compound & functional & remark & ε$_{s}$ \\
\hline
amorphous Si62B22Hf9Sn7 oxide & ML-r2SCAN & a learned potential made the glass & 4.9 \\
amorphous Ta47Se27Zn18Al8 oxide & ML-r2SCAN & a learned potential made the glass & 14 \\